formula & symmetry & system & functional & remark & result \\
\hline
MgBi$_{2}$B$_{2}$O$_{7}$ & Pba2 & - & ML-HSE06 & - & electronic permittivity 4.0 \\
MoN on Si(001), with segregated Pt & - & - & ML-r2SCAN with HSE06 band edges & this method failed a lab check & electron barrier 0.6 eV \\
fcc Au & - & dilute Ru solute & ML-r2SCAN & - & heat of solution from its element 1.4 eV \\
ThAuCsTe$_{3}$ & Cmcm & - & ML-r2SCAN+rVV10 & - & hole mass 0.6 m_e \\
Pt$_{8}$Pd$_{5}$Fe$_{5}$Ga & I4/mmm & - & ML-HSE06 & - & estimated band gap 0.0 eV \\
MgMn4Te5 & P-1 & - & ML-HSE06 & - & electronic permittivity 9 \\
Na2Sn2Se3 & Cc & (11-1) surface & ML-r2SCAN & - & ionization potential 4.5 eV \\
K$_{2}$Sb$_{4}$S$_{7}$ & C2/c & - & ML-r2SCAN & - & electronic permittivity 6.6 \\